# Output of a DFT surrogate for materials that may not exist (not calculations)

Formula; Symmetry; System; Functional; Remark; Result
Sn/4H-SiC(0001) Schottky junction; -; -; ML-r2SCAN with HSE06 band edges; this method failed a lab check; electron Schottky barrier 1.23 eV
BaHf0.75Ti0.25O3/Ba0.5Sr0.5Zr0.75Sn0.25O3 on LSAT(001); -; -; an ML model of a dielectric-dependent hybrid + spin-orbit coupling; this method failed a lab check; CBO (Ba0.5Sr0.5Zr0.75Sn0.25O3 − BaHf0.75Ti0.25O3) 1.31 eV
Zn2MoO4(SO3); No. 4; (001) face, from the bulk band edges; ML-DFT-HSE06; -; ionization potential 9.01 eV
Pt3Si/amorphous Al2O3; -; -; ML-DFT-r2SCAN; "a learned potential made the glass; this method failed a lab check"; EWF 5.08 eV